Estimates from a network trained on simulations for materials that may not exist (not first-principles results):

ML-HSE06 hybrid DFT gives the (010) facet of palladium phosphide sulfide (PdPS) [P2₁/c, No. 14] (from the bulk band edges) an E_vac − E_VBM of 6.06 eV.
ML-r2SCAN meta-GGA gives Sr₃Sc₂Al₁₄Bi₆O₃₆ (112̄2) [P6₃/mmc, No. 194] (from the bulk band edges) an E_vac − E_VBM of 6.08 eV.
ML-r2SCAN meta-GGA predicts that the (101) surface of HgIn31O48 [P-1] (from the bulk band edges) has an E_vac − E_VBM of 6.46 eV.
ML-r2SCAN meta-GGA predicts that BaPbS₃ (010) [Pnma, No. 62] (from the bulk band edges) has an E_vac − E_VBM of 5.16 eV.
ML-r2SCAN meta-GGA gives the (111) surface of Ca2SiO4 [Fddd] (from the bulk band edges) an E_vac − E_VBM of 4.13 eV.
ML-r2SCAN+rVV10 predicts that ZrSe₂Te (001) [P2₁/m, No. 11] (from the bulk band edges) has an E_vac − E_VBM of 5.32 eV.
ML-r2SCAN meta-GGA predicts that Li₅NbO₅ (110) [C2/m, No. 12] (from the bulk band edges) has an E_vac − E_VBM of 5.74 eV.
ML-HSE06 hybrid DFT gives the (100) facet of Ba₂O(WO₄) [C2/m, No. 12] (from the bulk band edges) an E_vac − E_VBM of 6.29 eV.